These calculated values have been blurred a little, so none is exact.

If approximate r²SCAN (VASP, relaxed) is used for the S dopant on the Si site coordinated to 6 Ti and 2 Ge in an amorphous Ti0.50(Si,Ge)0.50 contact layer on Si0.5Ge0.5 (site 9 of wide sample 4), the resulting electron injection barrier shift is 0.1 eV.
When P for Si in the film (site 1, with 6 Ti and 2 Si as neighbours) at a contact of amorphous Ti0.50Si0.50 on Si, sample 11 is treated with approximate HSE06 + SOC, the electron injection barrier shift is about 0.0 eV.
Method: approximate HSE06 (VASP, unrelaxed); property: electron injection barrier shift; structure: As_Ge at the a-Ti0.50(Si,Ge)0.50/Si0.5Ge0.5 contact (plane 4, site 3, 1 Ge + 3 Si neighbours, sample 6); value: about -0.8 eV.
Entry for B for Si in plane 5 (site 1, with 4 Si as neighbours) at a contact of amorphous Ti0.50Si0.50 on Si, sample 26: approximate r²SCAN (VASP, relaxed) electron injection barrier shift = 0.8 eV.
The table lists the approximate HSE06 + SOC electron injection barrier shift for In_Ge at the a-Ti0.50(Si,Ge)0.50/Si0.5Ge0.5 contact (plane 3, site 4, 2 Ge + 2 Si neighbours, sample 9) as about 0.62 eV.
Checked the approximate r²SCAN (VASP, relaxed, spin orbit: False) electron injection barrier shift for Sn for Si in the film (site 12, with 8 Ti and 1 Si as neighbours) at a contact of amorphous Ti0.62Si0.38 on Si, sample 1 and got -0.11 eV.
System: sample 1 of the Si/amorphous Ti0.50Si0.50 junction with Si replaced by S at site 1 of the film (neighbour shell of 4 Ti and 1 Si); functional: approximate r²SCAN (VASP, unrelaxed, k points: 2); electron injection barrier shift: about 0.03 eV.
As for Si0.5Ge0.5 contacted by amorphous Ti0.50(Si,Ge)0.50 (wide sample 3) with the Si atom at site 3 of plane 4 (first neighbours: 2 Ge, 2 Si) replaced by Se, the electron injection barrier shift with approximate HSE06 (VASP, unrelaxed) comes out at about -0.7 eV.
The table lists the approximate r²SCAN (VASP, relaxed) electron injection barrier shift for the Se-doped a-Ti0.50(Si,Ge)0.50/Si0.5Ge0.5 interface (sample 2, dopant on Si site 1 in layer 1, coordination 3 Ti + 2 Ge + 1 Si) as 0.2 eV.
Turning to Sn_Ge at the a-Ni0.50(Si,Ge)0.50/Si0.5Ge0.5 contact (plane 2, site 4, 2 Ge + 2 Si neighbours, sample 2), the approximate r²SCAN (VASP, unrelaxed, k points: 4, spin orbit: False) electron injection barrier shift amounts to about 0.05 eV.
Q: What is the approximate r²SCAN (VASP, relaxed) electron injection barrier shift for Ga for Si in the film (site 5, with 7 Ti and 1 Si as neighbours) at a contact of amorphous Ti0.50Si0.50 on Si, sample 9? A: about 0.09 eV.
Using approximate HSE06 + SOC, we find that the electron injection barrier shift for sample 1 of the Si/amorphous Ti0.50Si0.50 junction with Si replaced by Se at site 2 of the film (neighbour shell of 5 Ti and 3 Si) is -0.02 eV.
The predicted electron injection barrier shift for the As-doped a-Ti0.50Si0.50/Si contact (wide-cell sample 1, dopant on Si site 1 in plane 5, with 4 Si neighbors), using approximate r²SCAN (VASP, unrelaxed), is -0.33 eV.
Approximate r²SCAN (VASP, relaxed) puts the electron injection barrier shift for B_Ge at the a-Ti0.50(Si,Ge)0.50/Si0.5Ge0.5 contact (plane 4, site 3, 1 Ge + 3 Si neighbours, sample 6) at 0.6 eV.
In this work, the electron injection barrier shift for sample 6 of the contact of amorphous Ti0.50Si0.50 on silicon with Si replaced by B at plane 5, site 3 (4 Si neighbours) at the approximate HSE06 + SOC level is about 1.1 eV.
